Values estimated by a neural network.

## H₂PbSi₃O₉ [No. 176], Al on the Si site, in the growth limit that most favours this defect
ML-r2SCAN with HSE06 band edges results
remark: further charges may be stable
defect formation energy E^f for a mid-gap Fermi level: 0.82 eV

## Zr₃Ru₄Ga (112̄0) surface [No. 166]
ML-r²SCAN results
ΔE_ads(NH₃) at the r²SCAN level: -1.15 eV

## InP/In0.5625Ga0.4375As on GaSb(001)
ML-HSE06+SOC results
remark: this method failed a lab check
VBM of InP relative to In₀.₅₆₂₅Ga₀.₄₃₇₅As: -0.38 eV

## Rb3Nb8In7O32 [C2/c]
ML-r²SCAN results
static dielectric constant: 16.3

## Zn₃Al₂GeSe₈ [No. 81]
ML-HSE06 results
estimated energy gap: 2.02 eV

## RhICl₂ [No. 12]
ML-r2SCAN+rVV10 results
average electron effective mass: 1.61 m₀

## R3̄m Bi₂Te₂Se(0001) covered by Im3̄m Fe(111)
ML-r2SCAN+rVV10 with HSE06 band edges results
remark: this method failed a lab check
barrier height ΦBn: -0.74 eV

## Au(001) in contact with TiSi₂(010) (C54 type)
ML-r2SCAN+rVV10 results
remark: this method failed a lab check
work of interfacial separation per unit area: 2.77 J m-2

## ZrN(100)–ML α-In₂Se₃ (octahedral In down) interface
ML-r2SCAN+rVV10 with HSE06 band edges results
remark: this method failed a lab check
barrier height ΦBn: -0.46 eV

## Cs₂WO₂Cl₂F₂ [No. 44]
ML-r²SCAN results
mh*: 5.3 m₀

## BiGa₂IrO₈ [No. 65]
ML-r²SCAN results
remark: without LO-TO splitting
ω_max(Γ): 772 cm⁻¹

## Sr₃CrN₄ [No. 31]
ML-HSE06 results
estimated energy gap: 2.43 eV

## ordered Al₁.₈₇₅Ga₀.₁₂₅TeSe₂ [No. 8]
ML-HSEsol results
enthalpy of formation: -0.81 eV atom⁻¹

## Al(111) on In2O3(0001) (corundum structure)
ML-r2SCAN+rVV10 results
remark: this method failed a lab check
work of interfacial separation per unit area: 1.52 J m-2

## Fr₂(OH)Cl [No. 60]
ML-r²SCAN results
ε∞: 2.67

## TlSeBr (0001) surface [No. 160]
ML-r2SCAN+rVV10 results
surface energy γ: 0.17 J m-2